Estimated by a model fitted to DFT

1. MoP(10-10) [P-6m2]/Al(110) [Fm-3m] stack: estimated r²SCAN+rVV10 interfacial work of separation 2.06 J/m²